# Values estimated by a neural network (not first-principles results)

compound & theory & remark & E_form [eV per atom] \\
\hline
amorphous Si–Zr–Hf–Ti–O (15.3 at.% Si, 10 at.% Zr, 5.7 at.% Hf, 2.3 at.% Ti and 66.7 at.% O) & ML-r2SCAN+rVV10 & a learned potential made the glass & -3.3 \\